- RaMnO(BiO₃) in Pnma: ML-r2SCAN+U frequency of the highest phonon mode 719 1/cm
- Ba₂Ti₄Al₂Zn₃AgPd in P6₃/mcm: ML-r2SCAN meta-GGA interband part of Im ε(ω) at a photon energy of 1.25 eV 29.7
- K3Sr2NpO6 in C2/m: ML-r2SCAN meta-GGA estimated band gap with SOC 1.03 eV
- Na₂Li₂SnTe₄ in P1̄: ML-r2SCAN with spin–orbit coupling linear spin-splitting coefficient of the conduction band 0.0001 eV Å
- Fe₂PdPt₃Si₄ in P4̄m2: ML-r2SCAN meta-GGA interband part of Im ε(ω) at a photon energy of 1.5 eV 24.0
- MgZrZnGa in Pmmm: ML-r2SCAN meta-GGA lowest plasmon frequency 14.6 eV
- PrGdMn2InSb in I-42m: ML-r2SCAN meta-GGA R(450 nm) 43.5 %
- Cd₂Al₂O₅ in Cc: ML-r2SCAN shifted to the HSE06 gap double refraction for 589 nm light 0.039
- Y₃Zn₂Ge₄ in C2/m: ML-r2SCAN meta-GGA resistivity–mean free path product (ρλ) 28.5 ×10⁻¹⁶ Ω m²
- Sr7Al2SbN2 in Cmmm: ML-r2SCAN+rVV10 resistivity–mean free path product (ρλ) 75 ×10⁻¹⁶ Ω m²
- Ag₄Sc₃NpS₈ in I4₁22: ML-r2SCAN+rVV10 me* (∥ ab) 1.64 mₑ
- Y₃CoAlS₇ in P6₃: ML-r2SCAN meta-GGA total infrared intensity 6014 km/mol